Rb₈As₇Br₇F₂₂ (space group P1̄)
functional: ML-r2SCAN shifted to the HSE06 gap
predicted energy difference ΔE (absorption onset minus band gap): 0.042 eV

BaZn(SO₄)₂ (space group P3̄)
functional: ML-r2SCAN shifted to the HSE06 gap
predicted energy difference ΔE (absorption onset minus band gap): 0.866 eV